{"compound": "Pt(001)/CeO2(111) (fluorite structure)", "method": "ML-r2SCAN+rVV10", "remark": "this method failed a lab check", "work of separation [J/m²]": 1.59}
{"compound": "barium fluorozirconate (BaZrF6)", "space_group": "R-3, No. 148", "method": "ML-r2SCAN meta-GGA", "hole mass [m_e]": 10.5}
{"compound": "Rh8Mo7VTi8Zr8", "space_group": "P-4m2, No. 115", "method": "ML-r2SCAN meta-GGA", "estimated band gap [eV]": 0.00}
{"compound": "TiAl2 on Si(001), with segregated As", "method": "ML-r2SCAN with HSE06 band edges", "remark": "this method failed a lab check", "electron barrier [eV]": 0.25}
{"compound": "Pd(111)/ZrN(001) (rock salt structure)", "method": "ML-r2SCAN+rVV10", "remark": "this method failed a lab check", "work of separation [J/m²]": 3.58}
{"compound": "a-HfSiO4 covered by crystalline NbSrN2", "method": "ML-r2SCAN meta-GGA", "remark": "a learned potential made the glass", "unrelaxed work of separation [J/m²]": 1.92}
{"compound": "HfS2 monolayer contacted by Fe(110)", "method": "ML-r2SCAN+rVV10", "unrelaxed work of separation [J/m²]": 1.65}
{"compound": "SrVO3 on Si(111)", "method": "ML-r2SCAN meta-GGA", "interface energy [J/m²]": -2.02}
{"compound": "NiB(111) grown on AuSn(10-11), fit 2", "method": "ML-r2SCAN+rVV10", "remark": "this method failed a lab check", "work of separation [J/m²]": 2.13}
{"compound": "Cu2In3AuCa3", "space_group": "P-62m, No. 189", "method": "ML-r2SCAN meta-GGA", "shear modulus [GPa]": 27.5}
{"compound": "a-Al2O3 covered by crystalline VC, with 7 O/nm² at the interface", "method": "ML-r2SCAN meta-GGA", "remark": "a learned potential made the glass; this method failed a lab check", "effective work function [eV]": 4.76}
{"compound": "GaS monolayer contacted by Ti(10-11)", "method": "ML-r2SCAN+rVV10", "unrelaxed work of separation [J/m²]": 6.29}
{"compound": "Li2ZnGeSe4", "space_group": "Pna21", "method": "ML-r2SCAN meta-GGA", "estimated band gap [eV]": 2.29}
{"compound": "SrGaSbO5", "space_group": "C2/c", "method": "ML-r2SCAN meta-GGA", "remark": "without LO-TO splitting", "top optical phonon [cm-1]": 809}
{"compound": "ordered CaW0.5Mo0.5O4", "space_group": "I-4, No. 82", "system": "T/K = 300", "method": "ML-r2SCAN meta-GGA", "isotopically pure lattice thermal conductivity [W/(m K)]": 2.34}
{"compound": "W2TcBaO3F10", "space_group": "P-1, No. 2", "system": "(100)-oriented surface, from the bulk band edges", "method": "ML-HSE06 hybrid DFT", "ionization energy [eV]": 6.96}
{"compound": "C2H8Cl3FeNO", "space_group": "P-1, No. 2", "method": "ML-r2SCAN+rVV10", "shear modulus [GPa]": 8.4}
{"compound": "Al6Cd2CaO12", "space_group": "P43, No. 78", "method": "ML-HSE06 hybrid DFT", "electronic permittivity": 3.06}
{"compound": "Ti", "space_group": "P63/mmc", "system": "dilute Rh solute", "method": "ML-r2SCAN meta-GGA", "heat of solution from its element [eV]": -0.89}
{"compound": "Ni3Hf12C2N4", "space_group": "I41/a, No. 88", "method": "ML-r2SCAN meta-GGA", "plasma frequency [eV]": 2.23}
{"compound": "amorphous Mg45Hf36Zr19 oxide", "method": "ML-r2SCAN+rVV10", "remark": "a learned potential made the glass", "density [g/cm³]": 6.38}
{"compound": "Ni4SrSi", "space_group": "Pnma, No. 62", "method": "ML-r2SCAN meta-GGA", "energy of formation [eV/atom]": -0.28}
{"compound": "VCs2SbSe2S3", "space_group": "Ama2, No. 40", "system": "(010)-oriented surface", "method": "an ML model of the study of adsorption in HSE06 (starting from r2SCAN+rVV10's structures)", "adsorption energy of H by HSE06 [eV]": 0.10}
{"compound": "OsFe4Nb", "space_group": "F-43m, No. 216", "method": "ML-r2SCAN meta-GGA", "bulk modulus [GPa]": 206}
{"compound": "MgMn3CrO8", "space_group": "C2", "method": "ML-r2SCAN+U and HSE06", "electronic permittivity": 4.69}
{"compound": "Rh(001)/Co-terminated CoSi(111) (FeSi structure)", "method": "ML-r2SCAN+rVV10", "remark": "this method failed a lab check", "work of separation [J/m²]": 4.65}
{"compound": "LiTlPbO4", "space_group": "P-1", "method": "ML-HSE06 hybrid DFT", "static permittivity": 14.8}
{"compound": "Li6MnPAtS6", "space_group": "P-1", "method": "ML-r2SCAN meta-GGA", "shear modulus [GPa]": 14.3}
{"compound": "Mn3C2", "space_group": "Pnma, No. 62", "system": "V_{C}^{0} center, C-rich conditions", "method": "ML-r2SCAN meta-GGA", "defect formation energy [eV]": 0.40}
{"compound": "Sc4S3", "space_group": "P63/m, No. 176", "system": "(11-20)-oriented surface", "method": "ML-r2SCAN meta-GGA", "work function [eV]": 3.13}
{"compound": "SnAuSc", "space_group": "F-43m, No. 216", "method": "ML-HSE06 hybrid DFT", "electronic permittivity": 17.5}
{"compound": "Zn2HgSe3", "space_group": "Imm2", "system": "temperature: 300", "method": "ML-r2SCAN+rVV10", "mean lattice thermal conductivity with one isotope of each element at 300 K by the Boltzmann equation in r2SCAN [W/(m K)]": 1.98}